ML-r2SCAN gives the Mg impurity in W at T = 450 K a free energy of segregation to grain boundaries of -0.82 eV. ML-r2SCAN gives Mg in Ti at 550 K a free energy of segregation to grain boundaries of -0.17 eV. ML-r2SCAN gives the Cd impurity in Al at T = 400 K a free energy of segregation to grain boundaries of -0.40 eV. ML-r2SCAN gives Mn in Co at 500 K a free energy of segregation to grain boundaries of -0.26 eV. ML-r2SCAN predicts that the Na impurity in Pd at T = 400 K has a free energy of segregation to grain boundaries of -0.30 eV. ML-r2SCAN predicts that the Co impurity in Ti at T = 600 K has a free energy of segregation to grain boundaries of -0.66 eV. ML-r2SCAN predicts that Zr solute in hcp Co at 550 K has a free energy of segregation to grain boundaries of -0.90 eV. ML-r2SCAN gives Se in Ti at 600 K a free energy of segregation to grain boundaries of -0.59 eV. ML-r2SCAN predicts that the Tc impurity in Ti at T = 750 K has a free energy of segregation to grain boundaries of -0.44 eV. ML-r2SCAN gives the Hf impurity in Al at T = 800 K a free energy of segregation to grain boundaries of -0.32 eV. ML-r2SCAN predicts that V in Co at 900 K has a free energy of segregation to grain boundaries of -0.17 eV. ML-r2SCAN gives the Ru impurity in Ir at T = 550 K a free energy of segregation to grain boundaries of -0.08 eV. ML-r2SCAN predicts that the Sr impurity in Cu at T = 750 K has a free energy of segregation to grain boundaries of -1.94 eV. ML-r2SCAN predicts that the As impurity in Co at T = 650 K has a free energy of segregation to grain boundaries of -0.57 eV. ML-r2SCAN gives the Co impurity in Mo at T = 600 K a free energy of segregation to grain boundaries of -1.05 eV. ML-r2SCAN gives the I impurity in Rh at T = 700 K a free energy of segregation to grain boundaries of -1.30 eV.